Formula, Symmetry, Method, Result
Sn2MoAu, Fm-3m, "ML-r²SCAN, quasi-harmonic to first order", r2SCAN-calculated average linear thermal expansivity at T = 300 K 16.2 ppm/K
SrZr₂ON₂, "P3̄m1, No. 164", ML-r2SCAN, bulk modulus 180 GPa